Surrogate-model predictions

{"compound": "ordered Hf0.5Zr0.5O2", "space_group": "Pc, No. 7", "system": "complex of a substitutional Mn impurity at the Hf site and a substitutional Mn impurity at the Hf site (Mn_{Hf}–Mn_{Hf}), alloy in an ordered configuration", "method": "ML-HSE06", "remark": "shallow levels aren't counted", "transition level above valence band (-4/-5) [eV]": 5.17}
{"compound": "diamond-cubic germanium", "space_group": "Fd-3m, No. 227", "system": "complex of a substitutional In dopant and a Cu interstitial (In_{Ge}–Cu_{i})", "method": "surrogate HSE06", "binding energy (positive if they attract) (In_Ge(-1) + Cu_i(+1) → In_Ge–Cu_i(0)) [eV]": 0.37}
{"compound": "molybdenite (moly disulfide)", "space_group": "P6_3/mmc, No. 194", "system": "complex of a Mo vacancy and an O interstitial (V_{Mo}–O_{i})", "method": "estimated HSE06", "binding energy (positive if they attract) (v_Mo(-2) + O_i(0) → v_Mo–O_i(-2)) [eV]": 0.76}
{"compound": "wurtzite zinc monoxide", "space_group": "P6_3mc, No. 186", "system": "complex of a Be interstitial and a Na interstitial (Be_{i}–Na_{i})", "method": "estimated HSE06", "binding energy (positive if they attract) (between neutral defects) [eV]": -0.47}